Machine-learning estimates, not calculations

According to estimated r2SCAN+rVV10, Pm-3m CsCl(110) on I4/m Ba2CaWO6(101) has an ideal work of separation (W_sep) of 0.75 J m⁻².

According to estimated r2SCAN+rVV10, a RbNdSe2(10-14) [R-3m]/HfPdSn(110) [F-43m] junction has an ideal work of separation (W_sep) of 1.13 J m⁻².

According to estimated r2SCAN+rVV10, a PtSn2(111) [Fm-3m]/CaO2(001) [I4/mmm] junction (remark: this method failed a lab check: work of separation) has an ideal work of separation (W_sep) of 0.87 J m⁻².

At the estimated r2SCAN+rVV10 level, a Sc(0001) coating on SrO(001) (rock salt structure) (remark: this method failed a lab check: a work of adhesion's change between two substrates) shows a separation work of 1.23 J m⁻².

According to estimated r2SCAN+rVV10, a XeF2(101) [I4/mmm]/BaTiO3(110) [P4mm] junction has an ideal work of separation (W_sep) of 1.02 J m⁻².

According to estimated r2SCAN+rVV10, Im-3m Li(111) on Pnnm FeP2(010) (remark: this method failed a lab check: work of separation) has an ideal work of separation (W_sep) of 2.26 J m⁻².

At the estimated r2SCAN+rVV10 level, a Ti2N(110) [P4_2/mnm]/KBr(100) [Fm-3m] junction (remark: this method failed a lab check: work of separation) shows an ideal work of separation (W_sep) of 0.6 J m⁻².

According to estimated r2SCAN+rVV10, Pm-3m ScAl3(110) on P4/mbm Nb3Si2(110) has an ideal work of separation (W_sep) of 3.48 J m⁻².

At the estimated r2SCAN+rVV10 level, a CaMg2As2(10-11) [P-3m1]/PbClF(001) [P4/nmm] junction shows an ideal work of separation (W_sep) of 0.42 J m⁻².

According to estimated r2SCAN+rVV10, Ag(001) on AlF3(11−20) (rhombohedral trifluoride structure) (remark: this method failed a lab check: a work of adhesion's change between two substrates) has a separation work of 0.31 J m⁻².

At the estimated r2SCAN+rVV10 level, a Be(0001) coating on Sc-terminated ScB2(0001) (aluminium diboride structure) (remark: this method has passed no lab check, and failed one on pairs that react) shows a separation work of 3.23 J m⁻².

At the estimated r2SCAN+rVV10 level, a TiSi2(021) [Cmcm]/SrCN2(11-20) [R-3m] junction (remark: this method failed a lab check: work of separation) shows an ideal work of separation (W_sep) of 0.94 J m⁻².

According to estimated r2SCAN+rVV10, an YPd3(110) [Pm-3m]/GaAs(100) [F-43m] junction (remark: this method failed a lab check: work of separation) has an ideal work of separation (W_sep) of 2.48 J m⁻².

At the estimated r2SCAN+rVV10 level, a Pb(100) [Fm-3m]/WC(11-20) [P-6m2] junction shows an ideal work of separation (W_sep) of 2.12 J m⁻².

At the estimated r2SCAN+rVV10 level, a NaI(100) [Fm-3m]/NaHF2(01-12) [R-3m] junction shows an ideal work of separation (W_sep) of 0.26 J m⁻².

According to estimated r2SCAN+rVV10, a NbBO4(110) [I4_1/amd]/ZnSiO3(100) [C2/c] junction has an ideal work of separation (W_sep) of 0.77 J m⁻².